Properties predicted by machine learning for materials that may not exist

ML-r2SCAN+rVV10 predicts that AgZr7S14 [P-3] has a predicted band gap of 0.0 eV.
ML-r2SCAN+rVV10 with HSE06 band edges predicts that Li on Cd's site in Li2CdSiTe4 [C2/m] (remark: further charges may be stable) has an acceptor level (-1/0) above Ev of 0.3 eV.
ML-r2SCAN+rVV10 predicts that the Ag(111)–MgSiN2(100) interface (remark: this method failed a lab check) has an ideal work of separation of 1.3 J m-2.
ML-r2SCAN with hybrid band edges gives an a-Ga0.7Tm0.3O0.91N0.39/Si3Ge stack (remark: a learned potential made the glass; this method failed a lab check; 4f levels left out) a ΔEc (Ga0.7Tm0.3O0.91N0.39 relative to Si3Ge) of 0.3 eV.